We used a machine-learned model to estimate what the named method would give for every value below; these are not calculations or measurements. Some random noise has been added.

Using surrogate HSE06, we find that the pair binding energy for F at an interstitial site paired with Pt at an interstitial site at nearest-neighbour distance in rutile SnO2 (remark: all defects neutral) is 3.2 eV.
The predicted interfacial segregation energy for the Cu interstitial placed at the Zr3Si2-on-Ge(110) interface (remark: an idealized interface), using surrogate r2SCAN, is -1.6 eV.
We consider a defect pair in BN (F-43m) with the Ti interstitial next to an extra vanadium atom between lattice sites, for which the surrogate HSE06 association energy (energy released on pairing, with all species neutral) is 3.2 eV.
Based on surrogate HSE06, the binding energy for a single Li interstitial directly beside Zr substituting for Ge in SiGe, ordered as zinc blende (the real alloy is random) (remark: all defects neutral) is estimated at 0.9 eV.
The surrogate HSE06 prediction for the defect-pair binding energy of substitutional P on the Zr site as a nearest neighbour of Cl on the O sublattice in ZrO2 (remark: all defects neutral) is 1.1 eV.
Q: What is the surrogate r2SCAN interfacial segregation energy (energy at the preferred interface site, taking the semiconductor interior as zero) for Ta at an interstitial site located at the Ge(111)/Ir2Si boundary (remark: an idealized interface)? A: -3.5 eV.
The value we adopt for the surrogate HSE06 defect-pair binding energy (all species neutral, positive for attraction) of one Nb atom in an interstitial position paired with one Nb atom in an interstitial position at nearest-neighbour distance in wurtzite GaN is 2.66 eV.
In the case of an interstitial Au atom adjacent to one Br atom in place of a host Si atom in SiGe, ordered as zinc blende (the real alloy is random), the pair binding energy (energy of the isolated neutral defects minus that of the neutral pair) from surrogate HSE06 is 2.8 eV.
In the surrogate HSE06 description of an adsorbed S atom as a nearest neighbour of an adsorbed Ta atom in monolayer MoSe2, the neutral-pair binding energy is 2.51 eV.
Next is the nearest-neighbour configuration of an interstitial Mo atom and substitutional Cu on the Ge site in Ge, where surrogate HSE06 puts the binding energy (cost of moving the two defects far apart, all species neutral) at about 2.41 eV.
The surrogate HSE06 functional places the pairwise binding energy for the nearest-neighbour configuration of the Cr_In substitutional defect and one Ag atom in an interstitial position in In0.5Ga0.5As, with In and Ga in alternate (001) planes (the real alloy is mostly random) (remark: all defects neutral) at 0.57 eV.
The short answer is that the surrogate r2SCAN interfacial dopant segregation energy for Cr at an interstitial site at the Si(001) face beneath a layer of Cu3Se2 (remark: an idealized interface) is about -0.5 eV.
If surrogate HSE06 is used for the first-neighbour pair formed by Ru occupying one Si site and the F_i defect in SiGe, ordered as zinc blende (the real alloy is random), the resulting neutral binding energy (referenced to the two isolated neutral defects, positive if pairing is favoured) is about 1.08 eV.
Note on Ce(001) deposited over F at 3.6 atoms per nm² on C40-type TaSi2(10-11) (remark: this method has passed no lab check, and failed one on pairs that react): relaxed work of separation (cost per unit area of detaching the film, with the impurity on the more favourable face) with surrogate r2SCAN+rVV10 is about 2.7 J/m².
What does surrogate HSE06 give for the pair binding strength (energy by which the neutral pair lies below its separate neutral constituents) of Sc on the Si sublattice adjacent to Sc at a site normally held by Si in Si (Fd-3m)? about 2.61 eV.
